Estimates, from a fitted model

# ML-estimated Debye temperature [kelvin]; ML-estimated highest zone-center phonon frequency [cm^-1]
Ni3Ag | 340, 272
TmAlGe | 330, 322
Hf4Mn2O | 270, 467
KY2Ni2 (No. 139) | 200, 231
EuIn | 170, 109
Ta2CuC | 300, 687
EuGd3Al9Ag2Rh5 | 300, 370
DyPbZn | 230, 179
YbRh2Cd | 240, 210
CrTi3O7 | 700, 798
Pt5Co4 | 310, 229
Ti4Pd2O | 310, 462
AgZnAlTe3 (No. 8) | 200, 322
SrMn9H6O7 | 460, 1064
ZrGeRh | 360, 278
Yb1.25Er0.75O3 | 390, 648